# Machine-learning estimates

compound, theory, remark, electron Schottky barrier [eV]
Fm-3m Pd(110) on P42/mnm TiO2(101), ML-r2SCAN+rVV10 with HSE06 band edges, this method failed a lab check, 0.9
cubic ZrMo2(110) on top of cubic AlAs(110), ML-r2SCAN+rVV10 with HSE06 band edges, this method failed a lab check, 0.8
trigonal Co2AlSi2(11-20) on top of tetragonal AgAlSe2(110), ML-r2SCAN+rVV10 with HSE06 band edges, this method failed a lab check, 0.6
CsCl-type TmTl(100) on top of monoclinic InGa3N4(010) [wurtzite (11-20)], ML-r2SCAN+rVV10 with HSE06 band edges, this method failed a lab check; 4f levels left out, 0.3
β′-NbRu(101) on top of cubic AgCl(100), ML-r2SCAN+rVV10 with HSE06 band edges, this method failed a lab check, 0.5
"hcp Lu(0001) on top of scheelite CaWO4(101), fit 2", ML-r2SCAN+rVV10 with HSE06 band edges, this method failed a lab check, 0.6
"rhombohedral Ti5Al2C3(0001) on top of cubic NaCl(100), fit 2", ML-r2SCAN+rVV10 with HSE06 band edges, this method failed a lab check, 0.8
rhombohedral Sb(0001) on top of tetragonal La2O2Te(103), ML-r2SCAN+rVV10 with HSE06 band edges, this method failed a lab check, 2.1
TaN(10-10) [P-6m2] on top of cubic Ge(111), ML-r2SCAN+rVV10 with HSE06 band edges, this method failed a lab check, 0.6
Pm-3n W(111) on R-3m TlBiS2(0001), ML-r2SCAN+rVV10 with HSE06 band edges, this method failed a lab check, -0.5
C40 TaGe2(10-10) on top of tetragonal CsN3(100), ML-r2SCAN+rVV10 with HSE06 band edges, this method failed a lab check, 2.0
"WC-type MoP(10-11) on top of cubic BaZrO3(110), fit 2", ML-r2SCAN+rVV10 with HSE06 band edges, this method failed a lab check, 0.9
"fcc Au(111) on top of hexagonal SrCuAs(11-20), fit 3", ML-r2SCAN+rVV10 with HSE06 band edges, this method failed a lab check, 0.5
P-6m2 MoP(0001) on P-3m1 La2O3(0001), ML-r2SCAN+rVV10 with HSE06 band edges, this method failed a lab check, 1.5
hexagonal Pr(0001) on top of orthorhombic CaBr2(010), ML-r2SCAN+rVV10 with HSE06 band edges, this method failed a lab check; 4f levels left out, 1.5
Fm-3m CoSi2(110) on Pnma GeS(100), ML-r2SCAN+rVV10 with HSE06 band edges, this method failed a lab check, 1.0